Surrogate-model predictions

| formula | theory | remark | work of separation [J/m²] |
|---|---|---|---|
| molybdenum disilicide (001) (I4/mmm)/MgSe2(100) (Pa-3) stack | ML-estimated r²SCAN+rVV10 | this method failed a lab check: work of separation | 1.1 |
| tantalum digermanide (0001) (P6222)/beryllium sulfide (110) (F-43m) stack | ML-estimated r²SCAN+rVV10 | this method failed a lab check: work of separation | 0.7 |
| palladium(111)/Ta-terminated ditantalum boride (001) | ML-estimated r²SCAN+rVV10 | this method has passed no lab check, and failed one on pairs that react | 5.4 |
| Ta2GaC(0001) (P63/mmc)/BiCuS2(001) (Pnma) stack | ML-estimated r²SCAN+rVV10 | this method failed a lab check: work of separation | 3.1 |
| chromium sulfide bromide (001) (Pmmn)/boron arsenide (110) (F-43m) stack | ML-estimated r²SCAN+rVV10 | - | 0.3 |
| potassium(100) (Im-3m)/tantalum(110) (Im-3m) stack | ML-estimated r²SCAN+rVV10 | - | 0.9 |
| P42/n Nb3Si(100) on Pna21 CdP2(010) | ML-estimated r²SCAN+rVV10 | this method failed a lab check: work of separation | 2.8 |
| rhodium(100) (Fm-3m)/strontium metatantalate (100) (Pnma) stack | ML-estimated r²SCAN+rVV10 | this method failed a lab check: work of separation | 1.2 |
| Pnma LaFeO3(100) on Cmc21 Bi2SiO5(110) | ML-estimated r²SCAN+rVV10 | - | 1.4 |
| NbPd3(001) (I4/mmm)/gallium arsenide (100) (F-43m) stack | ML-estimated r²SCAN+rVV10 | this method failed a lab check: work of separation | 3 |
| Ta2AlC(0001) (P63/mmc)/RbDyS2(0001) (R-3m) stack | ML-estimated r²SCAN+rVV10 | this method failed a lab check: work of separation | 0.4 |
| Pm-3m CoGa(110) on Fm-3m La(111) | ML-estimated r²SCAN+rVV10 | - | 2.8 |
| iron(110) (Im-3m)/zinc selenide (110) (F-43m) stack | ML-estimated r²SCAN+rVV10 | this method failed a lab check: work of separation | 1.8 |
| germanium telluride (11-20) (R3m)/SrCaSi(100) (Pnma) stack | ML-estimated r²SCAN+rVV10 | - | 1.2 |
| lutetium(0001) (P63/mmc)/LiTl(100) (Pm-3m) stack | ML-estimated r²SCAN+rVV10 | - | 2.1 |
| AuSn(0001) (P63/mmc)/Hf3Te2(001) (I4/mmm) stack | ML-estimated r²SCAN+rVV10 | - | 0.8 |
| tungsten(100) (Im-3m)/cobalt(100) (Fm-3m) stack | ML-estimated r²SCAN+rVV10 | - | 4.8 |
| zinc selenide (110) (F-43m)/rubidium chloride (110) (Fm-3m) stack | ML-estimated r²SCAN+rVV10 | - | 0.3 |
| rubidium tetrachlorozincate (001) (Pnma)/potassium bromide (100) (Fm-3m) stack | ML-estimated r²SCAN+rVV10 | - | 0.2 |
| strontium chloride (110) (Fm-3m)/cadmium tin arsenide (110) (I-42d) stack | ML-estimated r²SCAN+rVV10 | - | 0.3 |
| LaZn(110) (Pm-3m)/nickel monoboride (010) (Cmcm) stack | ML-estimated r²SCAN+rVV10 | - | 2.9 |
| IrGe4(0001) (P3121)/titanium dioxide (101) (I41/amd) stack | ML-estimated r²SCAN+rVV10 | this method failed a lab check: work of separation | 0.8 |
| palladium(100) (Fm-3m)/BaAg2(011) (Imma) stack | ML-estimated r²SCAN+rVV10 | - | 2.6 |
| SrMg(111) (Pm-3m)/strontium fluoride (110) (Fm-3m) stack | ML-estimated r²SCAN+rVV10 | this method failed a lab check: work of separation | 0.6 |
| Mn2Au(110) (I4/mmm)/molybdenum disilicide (001) (I4/mmm) stack | ML-estimated r²SCAN+rVV10 | - | 2.8 |
| KPrS2(10-14) (R-3m)/rubidium auride (110) (Pm-3m) stack | ML-estimated r²SCAN+rVV10 | - | 0.5 |
| CoPt(101) (P4/mmm)/rubidium hexachlorostannate (111) (Fm-3m) stack | ML-estimated r²SCAN+rVV10 | this method failed a lab check: work of separation | 0.5 |
| titanium nitride (100) (Fm-3m)/thulium nitride (100) (Fm-3m) stack | ML-estimated r²SCAN+rVV10 | this method failed a lab check: work of separation | 1.3 |
| Fd-3m LiGa(110) on I4/mmm La2O2Te(103) | ML-estimated r²SCAN+rVV10 | this method failed a lab check: work of separation | 0.7 |
| P-62m TaN(10-10) on Cmcm ZrTe5(021) | ML-estimated r²SCAN+rVV10 | - | 1.8 |
| molybdenum phosphide (10-11) (P-6m2)/hafnium oxide (110) (Fm-3m) stack | ML-estimated r²SCAN+rVV10 | this method failed a lab check: work of separation | 1.7 |
| titanium(0001) (P63/mmc)/HfIr3(100) (Pm-3m) stack | ML-estimated r²SCAN+rVV10 | - | 6.9 |